Rough figures, taken from calculations and perturbed at random.

For the lowest energy found at a separation of 4.56 Å relative to the nearest-neighbor pair (charge state -1) for Al on Zr's site next to Ge on Zr's site in monoclinic ZrO2 (P21/c), the approximate r2SCAN value is 0.0 eV.
With approximate HSE06, the E_bind (Fermi energy at mid-gap, isolated defects minus complex) for the (Ca_Zr + F_O) complex in monoclinic ZrO2 (No. 14) is 0.41 eV.
In this work, the (3-/4-) thermodynamic transition level above the valence band edge for the (Ca_Ga + V_Ga) complex in GaN (remark: Ca_Ga–v_Ga(-4) may not be converged; Ca_Ga–v_Ga can rearrange into a lower defect) at the approximate r2SCAN level is about 2.7 eV.
For In0.3125Al0.6875As/In0.6875Al0.3125P on InP(001), the conduction band discontinuity ΔEc (positive if higher in In0.6875Al0.3125P) at the approximate HSE06 with spin–orbit coupling level of theory is about 0.01 eV.
When V_Au-mediated Mg_Au diffusion in Au is treated with approximate r2SCAN, the Arrhenius activation energy for diffusion is 0.85 eV.
The short answer is that the approximate r2SCAN (Ansatz, on a learned potential's structure, mesh ang: 31.5) GB segregation energy E_seg per defect for the Cu Σ17(410) GB with O substituted for Cu at the loose site is -1.02 eV.
We report the approximate HSE06 interface segregation energy with respect to a bulk-like site in Si0.5Ge0.5 for an interstitial chlorine impurity at the film-substrate interface of Si0.5Ge0.5 on Si(110) (1.19×10¹⁴/cm²) (remark: the alloy is an ordered stand-in) as about 0.1 eV.
Evaluating the unrelaxed separation energy per unit area for monolayer GeSe on IrTe2 with approximate r2SCAN+rVV10 gives about 0.57 J/m².
Property: energy barrier for three-dimensional migration; system: Pt migration by the vacancy mechanism in TiC (Fm-3m, rock-salt, on Ti's site, paired with a vacancy of Ti) (remark: The search reached its limit of time before it had tried every likely hop, so a lower path is likelier than usual; In r2SCAN the search met a form with two or more host atoms on other elements' sites, 3.2 eV under the path's top; The C atoms round a vacancy of Ti can bond to each other in many ways, of which a search meets only some); approximate r2SCAN value: 5.89 eV.
The valence band discontinuity ΔEv (positive if higher in WSi2N4) obtained with approximate r2SCAN+rVV10 with HSE06 band edges for a bilayer with BiTeBr on top of WSi2N4 (remark: this method failed a lab check: barrier for holes) is about 1.06 eV.
The VBO (barrier for holes from 4H-SiC into Ga0.8La0.2O1.5) obtained with approximate r2SCAN with hybrid band edges for the 4H-SiC/a-Ga0.8La0.2O1.5 interface (remark: a learned potential made the glass) is about 2.4 eV.
The entry for the In0.5Al0.5As/In0.5Ga0.5As(001) heterojunction with an interfacial Cu interstitial (0.72×10¹⁴/cm²) records the approximate r2SCAN interface segregation energy with respect to a bulk-like site in In0.5Al0.5As as about 0.0 eV.
The value we adopt for the approximate HSE06 E_bind (neutral defects, isolated defects minus complex) of the (Se_P + H_i) complex in InP is about 0.54 eV.
The approximate r2SCAN number for the maximum E_saddle among steps that move the dopant of V_Ti-mediated Mo_Ti diffusion in Ti (No. 194, hcp) is about 0.22 eV.
If you need the valence band discontinuity ΔEv (positive if higher in MgB9N) for MgB9N(10-11)/BaO2(110), approximate r2SCAN+rVV10 with HSE06 band edges gives 1.60 eV.
The approximate HSE06 result for the interface segregation energy with respect to a bulk-like site in In0.5Ga0.5As of tellurium occupying the arsenic site at the boundary between the In0.5Al0.5As layer and the underlying In0.5Ga0.5As(001) (1.44×10¹⁴/cm²) is about 0.13 eV.
